Properties predicted by machine learning:

At the ML-r²SCAN+rVV10 level, LuPSe4 [P21/c] shows a predicted V(dE_g/dV) of 2.16 eV.
At the ML-DFT-r2SCAN level, GeO5Sc2 [Pnma] shows a highest longitudinal-optic (LO) polar mode frequency of 875 cm^-1.
At the ML-DFT-r2SCAN level, FeLiOSe [P4/nmm] shows a highest spin moment in any atom-centred sphere of 3.44 Bohr magnetons.
According to ML-r²SCAN+rVV10 shifted to the HSE06 gap, K2MgS4Ti [Fddd] has an ideal solar cell efficiency η (thickness L = 0.5 μm, direct absorption) of 1.1 %.
According to ML-DFT-r2SCAN, HoLiSe2 [P212121] has a hole–LO-phonon Fröhlich coupling α_h of 1.99.
According to ML-r²SCAN shifted to the HSE06 gap, AgBSe2 [I-42d] has a refractive index at 589 nm for light polarized along c of 2.96.
According to ML-DFT-r2SCAN, B4Fe2Ga2Sc3Ti [Immm] has an electronic density of states at the Fermi level N(E_F) of 0.330 per eV per atom.
At the ML-DFT-PBEsol level, CaCoSn2 [Cmcm] shows a Young's modulus of 106 GPa.